Estimates from a network trained on simulations for real and hypothetical materials (not first-principles results):

| formula | space group | system | method | remark | result |
|---|---|---|---|---|---|
| (10-14) SnRhP2 surface | R-3m, #166 | - | ML-r2SCAN | - | work function Φ 4.68 eV |
| Bi2UK4C7O17 | C2, #5 | Li-for-C substitution | ML-HSE06 | further charges may be stable | (−1/0) level relative to the valence band maximum 0.94 eV |
| HfMnSr2O6 | I4/m, #87 | - | ML-r2SCAN+U+rVV10 | - | estimated bandgap 2.39 eV |
| CsKNdSmS4 | F-43m | - | ML-r2SCAN+rVV10 | - | electron band mass 0.54 mₑ |
| a-As22Te71Se7 | - | - | ML-r2SCAN+rVV10 | a learned potential made the glass | formation energy relative to the pure elements 0.12 eV per atom |
| I4/m Hf5Te4(100) on P-6c2 BaTiSi3O9(11-20) | - | - | ML-r2SCAN+rVV10 with HSE06 band edges | this method failed a lab check | Schottky barrier to the conduction band 0.81 eV |
| Tb2Cu2AsO2Se | P4mm | - | ML-r2SCAN | - | plasma frequency ωp 2.84 eV |
| GaN/a-Ge0.8Be0.2O1.8 interface | - | - | ML-r2SCAN with hybrid band edges | a learned potential made the glass; this method failed a lab check | conduction band offset (CBO, Ge0.8Be0.2O1.8 relative to GaN) 1.20 eV |